Estimates for ideal, clean interfaces

TaC(100)/FeAl3Si2(100) interface / ML-r²SCAN+rVV10 / work of separation 1.69 J/m²